Predictions of a model fitted to DFT for possibly hypothetical materials (not simulated directly)

CaSeF (Cmce) by ML-r²SCAN → predicted band gap 0.94 eV
Y₄Ni₂Zn (R3̄m) by ML-r²SCAN → predicted band gap 0.00 eV
Cs₂PuF₇ (Cc) by ML-r²SCAN → predicted band gap 1.39 eV
NVIrRu (F4̄3m) by ML-r²SCAN → predicted band gap 0.00 eV
RbSc(SeO₃)₂ (R3̄) by ML-r²SCAN → predicted band gap 4.50 eV
Ac₃SiS₂ (Pmma) by ML-r²SCAN → predicted band gap 0.00 eV
W₃C₂ (R3̄c) by ML-r²SCAN → predicted band gap 0.00 eV
Cs₂TlMoCl₆ (Fm3̄m) by ML-r2SCAN+U → predicted band gap 3.67 eV
Ni3Cu (Pm-3m) by ML-r²SCAN → predicted band gap 0.00 eV
KLaY₃Bi₃Sb₂ (C2/m) by ML-r2SCAN+rVV10 → predicted band gap 0.00 eV
Ca₃Ce₂UN₆ (C2/m) by ML-r²SCAN → predicted band gap 0.00 eV
RbAlVO(PO4)2·H2O (P21/c) by ML-r2SCAN+U → predicted band gap 2.41 eV
ZnNiS2 (P-4m2) by ML-r²SCAN → predicted band gap 0.24 eV
NbInZnO₆ (P3̄1c) by ML-r²SCAN → predicted band gap 0.61 eV
CsLi₃Cl₄ (Cmcm) by ML-r²SCAN → predicted band gap 6.22 eV
BaSr2Sn2O7 (C2/c) by ML-r²SCAN → predicted band gap 2.81 eV
Mo₂Rh₂C (R3̄m) by ML-GGA-PBEsol → predicted band gap 0.00 eV
CuAsTe2 (P-31m) by ML-r²SCAN → predicted band gap 0.00 eV
EuVSi₂O₇ (R3̄m) by ML-r2SCAN+U → predicted band gap 0.00 eV
SrAu₃Ga (P2/c) by ML-r²SCAN → predicted band gap 0.00 eV
Ti₂Al₃Si₄ (P2₁/c) by ML-r²SCAN → predicted band gap 0.00 eV
TaNbAs₂S₁₀ (P2₁) by ML-r2SCAN+D4 → predicted band gap 1.20 eV
Si₅O₈ (Cm) by ML-r2SCAN+rVV10 → predicted band gap 4.02 eV
Th₃Zr₂V₂N₁₀ (P3̄m1) by ML-r²SCAN → predicted band gap 1.00 eV
CsBe11CuPo2Te10 (Pbcm) by ML-r2SCAN+rVV10 → predicted band gap 1.21 eV
Li₂MnB₂P₂S₁₀ (R3) by ML-r²SCAN → predicted band gap 2.16 eV
Ti3Co2Ni (P-3m1) by ML-r²SCAN → predicted band gap 0.00 eV
La7Th3TaN13 (P21/c) by ML-GGA-PBEsol → predicted band gap 0.22 eV
Sr₅Li₂PbO₁₃ (C2/m) by ML-r²SCAN → predicted band gap 2.03 eV
CaNiSn₂Bi (C2/m) by ML-r2SCAN+rVV10 → predicted band gap 0.00 eV
Mg₂ScZn₄Ag₁₈Rh₂ (P4₂/mnm) by ML-r²SCAN → predicted band gap 0.00 eV
Fe₈Y₂B (C2/m) by ML-r²SCAN → predicted band gap 0.00 eV